Estimates for ideal, clean interfaces

When tetragonal Hf₅Te₄(110) grown on tetragonal iron platinum (101) is calculated with surrogate r2SCAN+rVV10, the work of separation per unit area is 2.04 J/m^2.
When Pnma SrSnO3(101) on F-43m CdS(100) is calculated with surrogate r2SCAN+rVV10, the work of separation per unit area is 1.36 J/m^2.
We ran surrogate r2SCAN+rVV10 on Fm-3m Au(110) on Pmmn Cu3Sn(100) and found that its work of separation per unit area is 2.38 J/m^2.
When t-HfO₂(001) grown on rhombohedral antimony telluride (0001) is calculated with surrogate r2SCAN+rVV10, the work of separation per unit area is 0.37 J/m^2.